Approximate values: calculated results with some random noise added.

Estimated Eb for EF at midgap (positive if bound) for Y on Al's site next to Y on Al's site in wurtzite AlN (P63mc) (approximate HSE): -0.20 eV.
Note that the approximate HSE Eb for EF at midgap (positive if bound) for the (S_O + Na_Zn) complex in zinc(II) oxide (remark: a level of Na_Zn may be missing) is about 0.28 eV.
What does approximate r²SCAN give for the Eb for B_Si⁰ + La_Hf⁻¹ ⇌ (B_Si-La_Hf)⁻¹ (positive if bound) of the (La_Hf + B_Si) complex in hafnon (hafnium orthosilicate)? about 0.86 eV.
For reference, the approximate r²SCAN Eb for Ga_Hf⁻¹ + Ti_Hf⁻² ⇌ (Ga_Hf-Ti_Hf)⁻³ (positive if bound) for Ga on Hf's site next to Ti on Hf's site in HfZrO4 (Pc, an ordered alloy) is about -0.2 eV.
Question: For the (Fᵢ + V_Ga) complex in gallium(III) nitride (remark: v_Ga–F_i can rearrange into a lower defect; F_i can rearrange into a lower defect), what is the Eb for V_Ga⁰ + Fᵢ⁻¹ ⇌ (V_Ga-Fᵢ)⁻¹ (positive if bound) in approximate r²SCAN? Answer: 1.83 eV.
Note on the (La_Zr + C_O) complex in monoclinic zirconium oxide: Eb for C_O⁻² + La_Zr⁻¹ ⇌ (C_O-La_Zr)⁻³ (positive if bound) with approximate HSE is about -1.04 eV.
Result for the (Li_Al + Ca_Al) complex in aluminium nitride (remark: the host may rearrange around Ca_Al–Li_Al(+2)), approximate HSE level, Eb for Ca_Al⁺¹ + Li_Al⁺¹ ⇌ (Ca_Al-Li_Al)⁺² (positive if bound): 1.2 eV.
If you need the Eb for As_B⁺² + Si_B⁺¹ ⇌ (As_B-Si_B)⁺³ (positive if bound) for the (Si_B + As_B) complex in cubic boron monoarsenide (F4̄3m), approximate HSE gives about -1.14 eV.
In the approximate r²SCAN description of the (Li_Ga + Ca_Ga) complex in gallium(III) nitride, the Eb for Ca_Ga⁻¹ + Li_Ga⁻² ⇌ (Ca_Ga-Li_Ga)⁻³ (positive if bound) is about -0.9 eV.
We report the approximate HSE Eb for C_Si⁰ + Fᵢ⁰ ⇌ (C_Si-Fᵢ)⁰ (positive if bound) for C on Si's site next to interstitial F in α-quartz SiO2 (P3221) (remark: C_Si–F_i(0) can rearrange into a lower defect; C_Si–F_i can rearrange into a lower defect; F_i can rearrange into a lower defect) as 1.32 eV.
